According to ML-r2SCAN+rVV10, a Nb₂GaC(0001)/CaF₂(110) junction has a potential step due to the interface dipole of 2.85 eV.